Machine-learned estimates follow: all values approximate what the named method would give, and none is a calculation or measurement. Some random noise has been added.

The ML-HSE06 result for the association energy (neutral defects, positive = bound) of a silicon substitutional on scandium adjacent to a vanadium substitutional on scandium in cubic Sc2O3 is 0.2 eV.
For HfO2 (-111) (baddeleyite structure) covered first with silicon at 1/2 monolayer coverage and then with Rh (001) (remark: this method failed a lab check: a work of adhesion's change between two substrates), the film-substrate work of separation (including relaxation, with the impurity remaining on the surface where it is more stable) expected from ML-r2SCAN+rVV10 is 1.7 J/m2.
ML-HSE06 E_bind for neutral pair from neutral constituents (> 0 is attractive) for the molybdenum–chlorine complex (Mo_C–Cl_C) in diamond (C): 6.0 eV.
Note on the Fe$_{i}$-Ru$_{La}$ associate in A-lanthanum sesquioxide: binding energy (positive if they attract) (between neutral defects) with ML-HSE06 is 3.3 eV.
Checked the ML-r2SCAN impurity-modified work of separation for Au (001) on IrO2 (110) (rutile structure) with 6.3e14 fluorine atoms per square centimetre between them (remark: not checked against measurements) and got 1.2 J/m2.
In this work, the total complex binding energy (summed formation energies of the neutral constituents minus that of the neutral cluster) for a vacancy decorated with one N and one Al on adjacent substitutional sites in diamond-cubic Ge (Fd-3m) at the ML-HSE06 level is 2.28 eV.
